Estimates from a network trained on simulations for possibly hypothetical materials:

Formula & Symmetry & Case & Theory & Remark & Result \\
\hline
rubidium hexafluorotantalate & R$\bar{3}$, rhombohedral & - & ML-r²SCANh & - & ε$_{s}$ 5.7 \\
(112) La$_{2}$Co$_{3}$ZnGe$_{4}$ surface & P$\bar{4}$m2, tetragonal & - & ML-r2SCAN & - & surface formation energy 1.2 J m-2 \\
O-terminated diamond(110) with a WRh$_{3}$ overlayer & - & - & ML-r²SCAN with HSE06 band edges & this method failed a lab check & electron Schottky barrier 3.5 eV \\
Nd$_{5}$O$_{4}$(TeO$_{3}$)$_{2}$Cl$_{3}$ & C2/m, monoclinic & - & ML-r2SCAN & - & ε$_{s}$ 17 \\
LuCrF$_{6}$ & R$\bar{3}$, rhombohedral & at 300 K & ML-r²SCAN+U & - & isotopically pure lattice thermal conductivity 4 W/mK \\
Y$_{2}$O$_{2}$(TiO$_{3}$) & Cmcm, orthorhombic & temperature: 300 & ML-r2SCAN & - & isotopically pure average lattice thermal conductivity at 300 K (r2SCAN, BTE) 6 W/mK \\
(11$\bar{1}$) C$_{14}$H$_{8}$AgP$_{5}$ surface & C2/c, monoclinic & from the bulk band edges & ML-r²SCAN+rVV10 & - & ionization energy 5.0 eV \\
SiBON glass (28.4 at.% Si, 13.4 at.% B, 21 at.% O and 37.3 at.% N) & - & - & ML-r2SCAN & a learned potential made the glass & total dielectric constant (electronic + ionic) 6.1 \\
ZnS0.1875Te0.8125/AlSb on In0.5625Al0.0625Ga0.375As(001) & - & - & ML-HSE06 + SOC & this method failed a lab check & hole barrier from ZnS$_{0.1875}$Te$_{0.8125}$ into AlSb -0.6 eV \\
HfTe & P-6m2 & - & ML-r²SCAN, quasi-harmonic to first order & - & r²SCAN orientation-averaged coefficient of linear thermal expansion at 300 K 9 10⁻⁶/K \\
Fr$_{2}$NaGdF$_{6}$ & C2/m, monoclinic & - & ML-HSE06 & - & clamped-ion dielectric permittivity ε(∞) 2.3 \\
Ti & P63/mmc & dilute Al solute & ML-r2SCAN & - & dissolution energy from the elemental solute -1.0 eV \\
Gd$_{2}$Ti$_{2}$O$_{7}$(100)/trigonal SiO$_{2}$(10$\bar{1}$1) interface, coincidence cell 2 & - & - & ML-r²SCAN+rVV10 with HSE06 band edges & 4f levels left out & hole barrier from Gd$_{2}$Ti$_{2}$O$_{7}$ into SiO$_{2}$ 0.9 eV \\
Pb6WO6(AlO3)2 & Cmcm & - & ML-HSE06 & - & predicted energy gap 3.0 eV \\
Sr$_{3}$ZrF$_{10}$ & Cmcm, orthorhombic & fluorine self-interstitial ($\mathrm{F_{i}}$) & ML-r²SCAN with HSE06 band edges & further charges may be stable & (0/-) defect level above the top of the valence band 2.2 eV \\
Cs$_{2}$CdSbH & Pc, monoclinic & - & ML-r²SCAN+rVV10 & - & effective mass of electrons 0.4 m₀ \\